A fitted model's guesses (not calculations):

ML-HSE06+SOC run on junction between aluminum antimonide and In0.5Al0.5As0.1875Sb0.8125, coherently strained to (001)-oriented AlSb (remark: this method failed a lab check) finished: CBO (In0.5Al0.5As0.1875Sb0.8125 relative to AlSb) = -0.36 eV
ML-r2SCAN+rVV10 run on monoclinic Tl2Se3 (C2/c), (10-1) slab finished: IP = 4.65 eV